# Output of a DFT surrogate (not calculations)

- Y2BeAl3Ni4 (space group Cmce): ML-DFT-r2SCAN predicted band gap 0.00 eV
- K<sub>2</sub>HfBr<sub>4</sub>Cl<sub>2</sub> (space group C2/m, #12): ML-r2SCAN+rVV10 predicted band gap 3.54 eV
- PtSn<sub>3</sub>S<sub>8</sub> (space group P-3m1, #164): ML-DFT-r2SCAN predicted band gap 1.43 eV
- C9H6DyN3O7 (space group P-1, no. 2): ML-r2SCAN+rVV10 (remark: 4f levels left out) predicted band gap 2.89 eV
- Na<sub>5</sub>P<sub>3</sub>S<sub>10</sub> (space group C2/c, #15): ML-r2SCAN+rVV10 predicted band gap 2.82 eV
- La(OH)<sub>3</sub> (space group P6<sub>3</sub>/m, #176): ML-r2SCAN+rVV10 predicted band gap 4.22 eV
- Zr<sub>10</sub>Ir<sub>3</sub>Pt<sub>3</sub> (space group P-62m, #189): ML-DFT-r2SCAN predicted band gap 0.00 eV
- C<sub>10</sub>H<sub>10</sub>N<sub>2</sub>O<sub>2</sub>S (space group Cc, #9): ML-r2SCAN+rVV10 predicted band gap 3.07 eV
- Mn<sub>10</sub>Ga<sub>15</sub>Fe<sub>3</sub>Ni<sub>3</sub> (space group Imm2, #44): ML-DFT-r2SCAN predicted band gap 0.00 eV
- Bi<sub>10</sub>MnTe<sub>7</sub> (space group Pca2<sub>1</sub>, #29): ML-r2SCAN+rVV10 predicted band gap 0.07 eV
- Tl3Y2US6 (space group C2/m): ML-r2SCAN+rVV10 predicted band gap 0.46 eV
- CaPd<sub>4</sub>Sn (space group C2/m, #12): ML-DFT-r2SCAN predicted band gap 0.00 eV